Compound & Space group & Method & Highest polar longitudinal optical phonon frequency [cm-1] \\
\hline
Ca2 Mg1 P2 & No. 36 & ML-r2SCAN+rVV10 and r2SCAN & 407 \\
KSnAs & P63mc & ML-r2SCAN+rVV10 and r2SCAN & 218 \\
Cs9 O3 P1 Te3 & No. 6 & ML-r2SCAN+rVV10 and r2SCAN & 613 \\
B2 Ga1 La1 O6 & No. 148 & ML-r²SCAN & 1390 \\
Bi1 Ga3 O7 Zn1 & No. 39 & ML-r2SCAN+U and HSE06 & 793 \\
As4 Be1 Si2 Zn1 & No. 82 & ML-r²SCAN & 499 \\
Mg2Sc2CdS6 & Pnma & ML-r2SCAN+rVV10 and r2SCAN & 420 \\
CsRhH4P4O14 & P-1 & ML-r2SCAN+U+rVV10 and HSE06 & 3069 \\
Gd1 K1 Mn1 O10 S2 & No. 146 & ML-r2SCAN and HSE06 & 1232 \\
H$_{36}$C$_{14}$SeN$_4$O$_{12}$ & No. 2 & ML-r²SCAN & 3436 \\
Ga4 P4 Ra1 Se1 & No. 36 & ML-r²SCAN & 396 \\
Ag3NbSe2S2 & Cmm2 & ML-r²SCAN & 384 \\
BiGaTeO6 & P312 & ML-r²SCAN & 705 \\
Ba3 Cl1 F12 I1 Sr4 & No. 4 & ML-r²SCAN & 410 \\
Cr1 Nb1 O6 Sr2 & No. 12 & ML-r2SCAN+U and HSE06 & 801 \\
Ag2 Cd1 Se4 Si1 & No. 121 & ML-r²SCAN & 418 \\
Hf3 K2 La2 O10 & No. 139 & ML-r²SCAN & 810 \\
Na1 S4 Si1 Y1 & No. 15 & ML-r2SCAN+rVV10 and r2SCAN & 596 \\
Sr6TmRh(BO3)6 & R-3 & ML-r²SCAN & 1357 \\
O8 Pt1 S2 & No. 83 & ML-r2SCAN+rVV10 and r2SCAN & 1312 \\
Bi1 Co3 O16 V4 & No. 63 & ML-r2SCAN+U and HSE06 & 1002 \\
Ce4 Pa2 Se18 Te3 & No. 187 & ML-r2SCAN and r2SCAN+rVV10 & 243 \\
Ni1 O1 S1 Sr1 & No. 186 & ML-r²SCAN & 606 \\
YBiSe3 & P21/m & ML-r2SCAN+rVV10 and r2SCAN & 230 \\
Gd5 O12 Y3 & No. 24 & ML-r2SCAN and HSE06 & 602 \\
Cr3 O9 Sr4 & No. 5 & ML-r2SCAN+U and HSE06 & 770 \\
Er1 K1 O8 W2 & No. 13 & ML-r²SCAN & 959 \\
Ce1 O4 Pu1 & No. 57 & ML-r²SCAN & 626 \\
ordered AgGe$_{0.5}$Si$_{0.5}$S$_2$ & No. 31 & ML-r²SCAN & 552 \\
Cs2 Ga5 Nd1 S10 & No. 160 & ML-r²SCAN & 431 \\
Ba1 Mn1 O8 V2 & No. 147 & ML-r2SCAN+U and HSE06 & 994 \\
Bi2 O6 Te1 & No. 14 & ML-r²SCAN & 720 \\